Surrogate-model predictions for materials that may not exist

Calculations on Al3Sc on amorphous ZrO2 with ML-r2SCAN (remark: a learned potential made the glass; this method failed a lab check) yield an effective work function of 3.70 eV.
With ML-r2SCAN, we obtain for the a-Al2O3/Ti3Zr interface (remark: a learned potential made the glass; this method failed a lab check) an effective work function of 3.70 eV.
Calculations on the a-ZrO2/Ti3Si interface with ML-r2SCAN (remark: a learned potential made the glass; this method failed a lab check) yield an effective work function of 3.78 eV.
With ML-r2SCAN, we obtain for the a-Al2O3/crystalline Zr3MoC4 interface, with 7 interfacial O atoms per nm² (remark: a learned potential made the glass; this method failed a lab check) an effective work function of 4.38 eV.
With ML-r2SCAN, we obtain for the a-HfO2/PdW interface (remark: a learned potential made the glass; this method failed a lab check) an effective work function of 4.29 eV.
Calculations on the a-ZrO2/crystalline Ni3Ru interface, with 7 interfacial O atoms per nm² with ML-r2SCAN (remark: a learned potential made the glass; this method failed a lab check) yield an effective work function of 5.51 eV.
Calculations on the a-ZrO2/FeZr interface with ML-r2SCAN (remark: a learned potential made the glass; this method failed a lab check) yield an effective work function of 3.70 eV.
With ML-r2SCAN, we obtain for AuSr on amorphous Al2O3 (remark: a learned potential made the glass; this method failed a lab check) an effective work function of 3.29 eV.
With ML-r2SCAN, we obtain for ZrIr on amorphous Al2O3 (remark: a learned potential made the glass; this method failed a lab check) an effective work function of 3.83 eV.
With ML-r2SCAN, we obtain for the a-HfO2/crystalline Mo3VN4 interface, with 4.5 interfacial O atoms per nm² (remark: a learned potential made the glass; this method failed a lab check) an effective work function of 5.14 eV.
With ML-r2SCAN, we obtain for the a-HfO2/AlRe interface (remark: a learned potential made the glass; this method failed a lab check) an effective work function of 3.65 eV.
With ML-r2SCAN, we obtain for the a-HfO2/SbTi interface, with 7 interfacial O atoms per nm² (remark: a learned potential made the glass; this method failed a lab check) an effective work function of 4.09 eV.
Calculations on the a-ZrO2/largely disordered SbIr interface, with 7 interfacial O atoms per nm² with ML-r2SCAN (remark: a learned potential made the glass; this method failed a lab check) yield an effective work function of 5.36 eV.
Calculations on the a-HfO2/largely disordered Be3W interface with ML-r2SCAN (remark: a learned potential made the glass; this method failed a lab check) yield an effective work function of 3.81 eV.
Calculations on the a-HfO2/crystalline VWN2 interface with ML-r2SCAN (remark: a learned potential made the glass; this method failed a lab check) yield an effective work function of 3.91 eV.
With ML-r2SCAN, we obtain for the a-ZrO2/FeZr interface, with 7 interfacial O atoms per nm² (remark: a learned potential made the glass; this method failed a lab check) an effective work function of 3.68 eV.
Calculations on Ga3Cr on amorphous ZrO2 with 2 O/nm² between them with ML-r2SCAN (remark: a learned potential made the glass; this method failed a lab check) yield an effective work function of 4.14 eV.
With ML-r2SCAN, we obtain for the a-HfSiO4/Au3Ir interface (remark: a learned potential made the glass; this method failed a lab check) an effective work function of 5.08 eV.
Calculations on the a-SiO2/SbTa interface with ML-r2SCAN (remark: a learned potential made the glass; this method failed a lab check) yield an effective work function of 4.55 eV.
Calculations on the a-ZrO2/Al3Co interface, with 7 interfacial O atoms per nm² with ML-r2SCAN (remark: a learned potential made the glass; this method failed a lab check) yield an effective work function of 3.58 eV.
Calculations on IrY on amorphous Al2O3 with 4.5 O/nm² between them with ML-r2SCAN (remark: a learned potential made the glass; this method failed a lab check) yield an effective work function of 3.64 eV.
With ML-r2SCAN, we obtain for the a-ZrO2/Ga3Ir interface (remark: a learned potential made the glass; this method failed a lab check) an effective work function of 3.87 eV.
With ML-r2SCAN, we obtain for the a-HfO2/Mo3Ba interface (remark: a learned potential made the glass; this method failed a lab check) an effective work function of 3.28 eV.
Calculations on the a-ZrO2/Pt3V interface, with 7 interfacial O atoms per nm² with ML-r2SCAN (remark: a learned potential made the glass; this method failed a lab check) yield an effective work function of 5.59 eV.
Calculations on the a-Al2O3/crystalline IrPd interface with ML-r2SCAN (remark: a learned potential made the glass; this method failed a lab check) yield an effective work function of 5.32 eV.
With ML-r2SCAN, we obtain for crystalline Al3ScC4 on amorphous Al2O3 with 7 O/nm² between them (remark: a learned potential made the glass; this method failed a lab check) an effective work function of 4.24 eV.
With ML-r2SCAN, we obtain for the a-ZrO2/TaV interface (remark: a learned potential made the glass; this method failed a lab check) an effective work function of 3.90 eV.
Calculations on the a-Al2O3/W3Ir interface, with 2 interfacial O atoms per nm² with ML-r2SCAN (remark: a learned potential made the glass; this method failed a lab check) yield an effective work function of 4.44 eV.
Calculations on the a-ZrO2/crystalline Ag3Ti interface, with 4.5 interfacial O atoms per nm² with ML-r2SCAN (remark: a learned potential made the glass; this method failed a lab check) yield an effective work function of 4.19 eV.
With ML-r2SCAN, we obtain for crystalline MoAlN2 on amorphous Al2O3 with 4.5 O/nm² between them (remark: a learned potential made the glass; this method failed a lab check) an effective work function of 4.98 eV.
Calculations on the a-Al2O3/Cu3Ni interface with ML-r2SCAN (remark: a learned potential made the glass; this method failed a lab check) yield an effective work function of 4.24 eV.
With ML-r2SCAN, we obtain for crystalline La3ScN4 on amorphous ZrO2 with 4.5 O/nm² between them (remark: a learned potential made the glass; this method failed a lab check) an effective work function of 3.73 eV.